Surrogate-model predictions

crystal & case & functional & binding energy at E_F = the host's own trapped hole's level [eV] \\
\hline
monoclinic HfO2 & nearest-neighbor pair of a K_i interstitial and substitutional iron on the hafnium sublattice & surrogate HSE06 & 0.11 \\